- Rb15Fr5As7H6F7 (No. 8): ML-r2SCAN with spin–orbit coupling spin-splitting energy ΔE (CB) 0.0 meV
- Ir2VNbGe2 (No. 6): ML-r2SCAN with spin–orbit coupling spin-splitting energy ΔE (CB) 0.0 meV
- PaCa2Rb3S6 (No. 12): ML-r2SCAN with spin–orbit coupling spin-splitting energy ΔE (CB) 0.0 meV
- C20H28NiO6 (No. 2): ML-r2SCAN with spin–orbit coupling spin-splitting energy ΔE (CB) 0.0 meV
- C10H24Br3ZnNi (P-1): ML-r2SCAN with spin–orbit coupling spin-splitting energy ΔE (CB) 0.0 meV
- RaAs2O6 (P-31m): ML-r2SCAN with spin–orbit coupling spin-splitting energy ΔE (CB) 0.0 meV
- ordered Cs3CoSn0.5Ge0.5Br7 (No. 62): ML-r2SCAN with spin–orbit coupling spin-splitting energy ΔE (CB) 0.0 meV
- LiCaS2 (No. 12): ML-r2SCAN with spin–orbit coupling spin-splitting energy ΔE (CB) 0.0 meV
- cesium calcium fluoride (No. 221): ML-r2SCAN with spin–orbit coupling spin-splitting energy ΔE (CB) 0.0 meV
- C3H7KN8B4 (P-1): ML-r2SCAN with spin–orbit coupling spin-splitting energy ΔE (CB) 0.0 meV
- AlAgGe2O6 (No. 15): ML-r2SCAN with spin–orbit coupling spin-splitting energy ΔE (CB) 0.0 meV
- PdAg2ClO2F (No. 1): ML-r2SCAN with spin–orbit coupling spin-splitting energy ΔE (CB) 1.1 meV
- Rb2Zn3Se6 (No. 146): ML-r2SCAN with spin–orbit coupling spin-splitting energy ΔE (CB) 0.4 meV
- SnGaCsS4 (No. 13): ML-r2SCAN with spin–orbit coupling spin-splitting energy ΔE (CB) 0.0 meV
- calcium titanate (No. 15): ML-r2SCAN with spin–orbit coupling spin-splitting energy ΔE (CB) 0.0 meV
- NaCoC4O8 (Cmcm): ML-r2SCAN with spin–orbit coupling spin-splitting energy ΔE (CB) 0.0 meV
- Ba2ZnSbP (Cmc21): ML-r2SCAN with spin–orbit coupling spin-splitting energy ΔE (CB) 2.7 meV
- SnCrCsBr6 (No. 149): ML-r2SCAN with spin–orbit coupling spin-splitting energy ΔE (CB) 7.1 meV
- C16H39LiO6Si3 (No. 146): ML-r2SCAN with spin–orbit coupling spin-splitting energy ΔE (CB) 0.0 meV
- rubidium carbodiimide (No. 146): ML-r2SCAN with spin–orbit coupling spin-splitting energy ΔE (CB) 0.0 meV
- CuBiCsCl6 (No. 5): ML-r2SCAN with spin–orbit coupling spin-splitting energy ΔE (CB) 20.4 meV
- ordered Hf0.5Ti0.5IrSb (No. 6): ML-r2SCAN with spin–orbit coupling spin-splitting energy ΔE (CB) 0.1 meV
- ZrLa2Tl2S6 (No. 13): ML-r2SCAN with spin–orbit coupling spin-splitting energy ΔE (CB) 0.0 meV
- Al3Ta2SbO12 (P1): ML-r2SCAN with spin–orbit coupling spin-splitting energy ΔE (CB) 7.3 meV